A fitted model's guesses for materials that may not exist:

With ML-r²SCAN, we obtain for Co2 Li6 Si4 Ti3 Y3 (I-42d) an estimated electronic band gap of 0.07 eV.

With an ML model of a learned potential, we obtain for amorphous Mg53Ga32La15 oxide a volumetric mass density of 4.14 g cm⁻³.

Calculations on a (110)-oriented O3 Sc5 Se5 surface (Cm) with ML-RPBE yield an E_ad of O using RPBE of 0.91 eV.

Calculations on Ba2 P2 Sn1 (P21/c) with ML-r²SCAN+rVV10 yield a bulk elastic modulus of 39.9 GPa.